Estimates, from a fitted model

Columns: ML-estimated linear expansion coefficient [×10⁻⁶ K⁻¹]; ML-estimated hardness [GPa]; ML-estimated formation enthalpy [eV atom⁻¹]; ML-estimated Youngs modulus [GPa]
Mn2Re2O7: 6.1 9.3 -1.9 195
Pt2Se3O12: 15.1 4.98 -0.66 66
Ca2CAl: 14.9 3.12 -0.30 79
Ga13N2: 15.1 3.70 -0.07 99
Ce2TaS2: 10.9 4.50 -1.7 116
CuSb2Gd (space group #129): 15.2 2.33 -0.72 75
NiH2Se2O8: 18.7 3.06 -1.0 65
BaMo2O4: 9.1 7.2 -2.3 110
Zn0.95Ga0.05: 25.1 1.95 -0.06 109
Cd2AsO5 (space group P-1): 8.2 3.75 -1.5 75
ZrSe2O8 (space group #164): 10.3 4.11 -1.6 81
NCl3: 36.9 0.53 0.09 11.4
NaBiCS2F3: 24.3 1.16 -1.5 34.2
La2ScCoS6: 13.3 3.66 -1.9 91
CrGa3Fe2O9: 8.2 10.9 -2.1 220
Mo0.6W0.4Si2.067: 7.8 12.1 -0.41 420
Zr2SbS: 10.2 4.88 -1.3 151
RbMg2InS4: 12.8 1.91 -1.4 40.6
Ta5Sn3 (space group #140): 8.9 5.3 -0.16 173
Pd0.97Ni0.03: 12.4 0.78 -0.01 135
O9S2Te (space group P21/c): 22.6 2.76 -1.2 39.0
Mn3NiC: 12.3 6.8 -0.11 202
Ni0.9Mg0.1S: 13.6 2.94 -0.57 122
RbZn2InSe4: 16.5 1.52 -0.9 40.0
NaHgSb (space group P4/nmm): 31.1 0.96 -0.28 26.2
Sb2DyO4Cl: 13.1 3.43 -2.3 97
Al1.977Fe0.0263Pb0.0017Ge0.995O5: 6.4 10.4 -2.9 243
Na2K2Mn3As2O10: 16.7 3.06 -2.0 74
YRhSeO6: 6.7 8.7 -1.8 191
Sb0.7P0.3 (space group #229): 13.2 2.14 0.04 61
Mn(ClO3)2: 36.3 1.86 -0.40 26.3
Mn5MoO8: 11.0 5.5 -2.0 112